Formula, Symmetry, Functional, Index of refraction for c-polarized light (589 nm)
CdPt(PO4)(OH), Pnma, ML-r²SCAN+U shifted to the HSE06 gap, 1.98
orthorhombic AgAlHfS4, Imma, ML-r²SCAN shifted to the HSE06 gap, 2.94
trigonal RaCeV2O8, P-3m1, ML-r²SCAN shifted to the HSE06 gap, 2.00
Rb4NaCuO3, C2/m, ML-r²SCAN+rVV10 shifted to the HSE06 gap, 1.82